formula  theory  remark  predicted optical band gap (Tauc) [eV]
amorphous Hf49Mg39Zr12 oxide  ML-r2SCAN with HSE06's shift  a learned potential made the glass; this method failed a lab check  5.51
a-Si0.64Zr0.22Al0.14O1.11N0.547  ML-r2SCAN with HSE06's shift  a learned potential made the glass; this method failed a lab check  4.02
a-Ge0.54Si0.36Al0.1O1.187N0.509  ML-r2SCAN with HSE06's shift  a learned potential made the glass; this method failed a lab check  4.16
amorphous Ge40As34Te18Se8  ML-r2SCAN with HSE06's shift  a learned potential made the glass; this method failed a lab check  0.47
a-(SiO2)0.834(Y2O3)0.07(ZrO2)0.096  ML-r2SCAN with HSE06's shift  a learned potential made the glass; this method failed a lab check  6.08
a-Hf0.39La0.38Y0.13Si0.1O1.291N0.303  ML-r2SCAN with HSE06's shift  a learned potential made the glass; this method failed a lab check  3.93
amorphous Sb43Si21Te36  ML-r2SCAN with HSE06's shift  a learned potential made the glass; this method failed a lab check  0.51
amorphous La44Ti34Si22 oxide  ML-r2SCAN with HSE06's shift  a learned potential made the glass; this method failed a lab check  4.60
amorphous Ga43Ba33Fe14B10 oxynitride with 14% N  ML-r2SCAN with HSE06's shift  a learned potential made the glass; this method failed a lab check  3.65
a-(ZrO2)0.925(Sc2O3)0.054(Al2O3)0.022  ML-r2SCAN with HSE06's shift  a learned potential made the glass; this method failed a lab check  5.12
a-Hf15As35Te45S5 (at.%)  ML-r2SCAN with HSE06's shift  a learned potential made the glass; this method failed a lab check  0.93
a-Si18Te23Se59 (at.%)  ML-r2SCAN with HSE06's shift  a learned potential made the glass; this method failed a lab check  1.21
amorphous Al67Si20B13 oxide  ML-r2SCAN with HSE06's shift  a learned potential made the glass; this method failed a lab check  6.11
a-Ge10Sb56S34 (at.%)  ML-r2SCAN with HSE06's shift  a learned potential made the glass; this method failed a lab check  0.45
a-Si0.87Al0.13O1.383N0.368  ML-r2SCAN with HSE06's shift  a learned potential made the glass; this method failed a lab check  5.90
amorphous B51Al26Si23 oxynitride with 5% N  ML-r2SCAN with HSE06's shift  a learned potential made the glass; this method failed a lab check  6.63
a-(Al2O3)0.8(Sc2O3)0.2  ML-r2SCAN with HSE06's shift  a learned potential made the glass; this method failed a lab check  5.94
a-Sb50Te16Se34 (at.%)  ML-r2SCAN with HSE06's shift  a learned potential made the glass; this method failed a lab check  0.70
amorphous Si52Al29Zr12B7 oxynitride with 45% N  ML-r2SCAN with HSE06's shift  a learned potential made the glass; this method failed a lab check  3.93
amorphous Ti64Al25Ta11 oxide  ML-r2SCAN with HSE06's shift  a learned potential made the glass; this method failed a lab check  4.13
a-Ge31Te33S36 (at.%)  ML-r2SCAN with HSE06's shift  a learned potential made the glass; this method failed a lab check  0.89
a-(SiO2)0.613(B2O3)0.172(TiO2)0.16(Al2O3)0.055  ML-r2SCAN with HSE06's shift  a learned potential made the glass; this method failed a lab check  4.83
a-W29Ge8As54Sb9 (at.%)  ML-r2SCAN with HSE06's shift  a learned potential made the glass; this method failed a lab check  1.58
a-(BaO)0.542(SiO2)0.417(Y2O3)0.042  ML-r2SCAN with HSE06's shift  a learned potential made the glass; this method failed a lab check  5.56